A fitted model's guesses for materials that may not exist (not simulated directly)

At the ML-HSE06 + spin-orbit coupling level, AlAs/In0.4375Al0.5625As on InP(001) (remark: this method failed a lab check) shows a ΔEc (In0.4375Al0.5625As relative to AlAs) of -0.01 eV. At the ML-r2SCAN meta-GGA level, the (10-11) surface of ScCd2 (P6/mmm) shows a surface formation energy of 0.99 J m⁻². At the ML-r2SCAN+rVV10 level, tetragonal K2SnTe4Zn (I-42m) shows a K0 of 22.6 GPa. According to ML-r2SCAN meta-GGA, a ScB12/GaAs(110) Schottky contact has an energy per unit interface area of 1.65 J m⁻². At the ML-RPBE level, orthorhombic CrO6Sc3(110) surface (Cmc2_1) shows a RPBE ΔE_ads(*H) of 0.24 eV. According to ML-r2SCAN+rVV10, cubic Au(111) deposited on tetragonal CaGeN2(001), coincidence cell 2 (remark: this method failed a lab check) has a separation work of 1.69 J m⁻². According to ML-r2SCAN with HSE06 band edges, Zn vacancy in Ca3YZn3GaO12 (C2) (remark: further charges may be stable) has a (0/−) level relative to the valence band maximum of 1.20 eV. At the ML-r2SCAN meta-GGA level, orthorhombic AlGe2Si3Zr3(010) surface (Fdd2) shows a surface formation energy of 1.57 J m⁻². At the ML-r2SCAN meta-GGA level, cubic Hf15In3Pt3S19 (Fm-3m) shows a predicted energy band gap of 0.00 eV. According to ML-r2SCAN meta-GGA, tetragonal CuGe3La2Pd4 (P-4m2) has a formation enthalpy of -0.79 eV atom⁻¹. At the ML-r2SCAN+rVV10 with HSE06 band edges level, monoclinic GdTaO4(010) covered by tetragonal ZnGeAs2(110) (remark: 4f levels left out) shows a ΔEv (ZnGeAs2 relative to GdTaO4) of 4.08 eV. At the ML-r2SCAN meta-GGA level, La6HfZr3Ge2 (C2/m) shows a predicted energy band gap of 0.00 eV. According to ML-r2SCAN meta-GGA, Sn(SeO4)2 (P-3) has a shear modulus of 20.1 GPa. According to ML-r2SCAN with HSE06 band edges, Sr replacing Rb in triclinic As2CdGeRb (P-1) (remark: further charges may be stable) has a (+/0) level relative to the valence band maximum of 1.25 eV. At the ML-r2SCAN+rVV10 level, orthorhombic TiSi(110) deposited on hexagonal Hf5Si3(0001) (remark: this method failed a lab check) shows a separation work of 3.44 J m⁻². According to ML-HSE06 + spin-orbit coupling, the In0.75Al0.25As0.5P0.5/In0.125Al0.625Ga0.25As0.5Sb0.5 heterojunction, (110) orientation, at the in-plane lattice constant of InP (remark: this method failed a lab check) has a ΔEc (In0.125Al0.625Ga0.25As0.5Sb0.5 relative to In0.75Al0.25As0.5P0.5) of 0.56 eV. At the ML-r2SCAN+rVV10 level, monoclinic As3Cs2Sb3Te (P2_1/c) shows a predicted energy band gap of 1.14 eV. According to ML-r2SCAN meta-GGA, orthorhombic Ga5La2Pd4(001) surface (Fmmm) has a work function Φ of 3.78 eV. According to ML-HSE06 hybrid DFT, SrLaScO4 (P3) has a predicted energy band gap of 5.35 eV. According to ML-r2SCAN+rVV10, Ge12.2Si10.5Sn7.3Zn4.9O65 glass (remark: a learned potential made the glass) has a Young's modulus of elasticity of 69 GPa. According to ML-r2SCAN meta-GGA, Zr2YGaC (P4/mmm) has a formation enthalpy of -0.63 eV atom⁻¹. At the ML-r2SCAN+rVV10 level, Ir(111) on top of YB2(10−11) (remark: this method failed a lab check) shows an ideal work of separation (W_sep) of 3.99 J m⁻². According to ML-r2SCAN meta-GGA, triclinic In4La4O11 (P1) (calculated at 300 K) has a lattice thermal conductivity κl in the absence of isotopic disorder of 1.86 W/mK. At the ML-r2SCAN meta-GGA level, CaCd26O27 (F-43m) shows a r2SCAN electronic dielectric constant of 5.83.